Machine-learning estimates, not calculations

ML-estimated r2SCAN+rVV10 gives TmTl(100) on top of TiSi2(021) [Cmcm] an interfacial work of separation of 3.1 J m⁻². ML-estimated r2SCAN+rVV10 predicts that TiAlN2(001) [rock salt (100)] on top of BaZrN2(001) (remark: this method failed a lab check: work of separation) has an interfacial work of separation of 1.6 J m⁻². ML-estimated r2SCAN+rVV10 gives Pnma PdGe(101) on P63/mmc Sr(10-10) an interfacial work of separation of 2.2 J m⁻². ML-estimated r2SCAN+rVV10 predicts that Fe4N(111) on top of VH2(111) has an interfacial work of separation of 3.8 J m⁻².